the interface between PdSn and AlGaN2(0001) was studied in ML-r²SCAN with HSE06 band edges (remark: this method failed a lab check), where its n-type barrier height equals 1.73 eV.
Within ML-r²SCAN with HSE06 band edges, the interface between NbGe2 and β-Ga2O3(100) (remark: this method failed a lab check) is found to have an n-type barrier height of 0.69 eV.
TiTe on CdTe(110) was studied in ML-r²SCAN with HSE06 band edges (remark: this method failed a lab check), where its n-type barrier height equals 0.17 eV.
Within ML-r²SCAN with HSE06 band edges, YC2 on α-Ga2O3(0001) (remark: this method failed a lab check) is found to have an n-type barrier height of 0.08 eV.
the interface between Ti3Rh5 and GaAs(110) was studied in ML-r²SCAN with HSE06 band edges (remark: this method failed a lab check), where its n-type barrier height equals 0.55 eV.
the interface between Y3Si5 and AlN(10-10) was studied in ML-r²SCAN with HSE06 band edges (remark: this method failed a lab check), where its n-type barrier height equals 2.32 eV.
Within ML-r²SCAN with HSE06 band edges, the interface between MgEr and AlGaN2(000-1) (remark: this method failed a lab check; 4f levels left out) is found to have an n-type barrier height of 1.41 eV.
the interface between Hf2Pd and AlGaAs2(001) was studied in ML-r²SCAN with HSE06 band edges (remark: this method failed a lab check), where its n-type barrier height equals 0.77 eV.